Output of a DFT surrogate (not simulated directly)

compound, symmetry, theory, remark, result
amorphous Zr50Y29Ta21 oxide, -, ML-r²SCAN, a learned potential made the glass, static dielectric constant 21.9
cubic Ba2 O6 Te1 Zn1, "Fm-3m, no. 225", ML-r2SCAN+U, without LO-TO splitting, top optical phonon 706 cm⁻¹